Output of a DFT surrogate for known or invented materials (not simulated directly)

## Hf3NbAg8 in R3m
ML-r²SCAN results
plasma frequency ω_p: 3.18 eV

## Mg5HfPd6 in Immm
ML-r²SCAN results
plasma frequency ω_p: 5.16 eV